Estimates only: a machine-learned model predicted what each named method would give, and no value below is a calculation or measurement. Some random noise has been added.

If estimated HSE06 hybrid DFT is used for the Ag–Ni complex (Ag_Ge–Ni_Si) in zinc-blende Si0.5Ge0.5 (an ordered alloy), the resulting E_bind (neutral pair from neutral constituents, positive = bound) is 0.4 eV.
For a complex of one vacancy and two Te and two Bi on adjoining lattice sites in diamond-cubic germanium (Fd-3m, no. 227), we find the estimated HSE06 hybrid DFT full dissociation energy (cost of separating the cluster into a vacancy and individual dopants, all neutral) to be about 7.5 eV.
We consider a complex of one vacancy and two Al and two Bi on adjoining lattice sites in diamond cubic elemental silicon (Fd3̄m), for which the estimated HSE06 hybrid DFT total complex binding energy (summed formation energies of the neutral constituents minus that of the neutral cluster) is 6.3 eV.
[estimated HSE06 hybrid DFT] The binding energy of the complex (isolated defects minus complex) for neutral pair from neutral constituents for an Au–Br defect pair (Au_Si–Br_Si) in zinc-blende Si₀.₅Ge₀.₅ (an ordered alloy) is 1.69 eV.
In the case of the tantalum–oxygen complex (Ta_{Ge}–Oᵢ) in zinc-blende SiGe (atomically ordered alloy), the complex binding energy (neutral defects, positive if bound) from estimated HSE06 hybrid DFT is 1.7 eV.
The binding energy of the complex (neutral defects, positive if bound) that estimated HSE06 hybrid DFT assigns to the Zr(i)–F(Ge) complex in zinc-blende Si0.5Ge0.5 (alloy in an ordered configuration) is 3.0 eV.
Checked the estimated HSE06 hybrid DFT E_b (neutral pair from neutral constituents, positive means attraction) for Ti on Si's site next to interstitial H in diamond cubic Si (Fd-3m) and got 1.52 eV.
The binding energy of the complex for neutral pair from neutral constituents (energy cost of separating the pair) that estimated HSE06 hybrid DFT assigns to a defect pair of a substitutional Ru atom and an Au interstitial in diamond-cubic Ge is 1.4 eV.
The predicted E$_{bind}$ for neutral defects (positive = bound) for the calcium–zinc complex (CaGe–ZnGe) in diamond-cubic Ge, using estimated HSE06 hybrid DFT, is 1.6 eV.
At the estimated HSE06 hybrid DFT level, the binding energy (positive if they attract) (between neutral defects) for Be on Si's site next to interstitial Li in diamond cubic Si (Fd-3m) is 1.6 eV.
If estimated HSE06 hybrid DFT is used for a substitutional vanadium impurity next to an interstitial Cr atom in diamond-cubic Ge, the resulting E_bind (energy released on pairing) for neutral pair from neutral constituents is 2.5 eV.
